Q: What does ML-RPBE give for an Y2MnZnC(100) slab (P4/mmm)?
A: The Ead of H using RPBE is -0.70 eV.